# Approximate values from a learned model for real and hypothetical materials

tetragonal Cs3FeTe9W2 (I-42m) | ML-r2SCAN+rVV10 | elastic constant C44: 9.6 GPa
tetragonal CaTaCe2O8 (I41/a) | ML-r2SCAN+U | elastic constant C44: 38.1 GPa